Calculated results with some random noise added

Task: estimate the approximate HSE06 result for a N-for-O substitution adjacent to a La-for-Hf substitution in monoclinic HfO2 (remark: La_Hf–N_O(+4) may not be converged; the host may rearrange around La_Hf–N_O(+3); the host may rearrange around La_Hf–N_O(+4)).
Answer: trap level E_t − E_v (4+/3+) 0.76 eV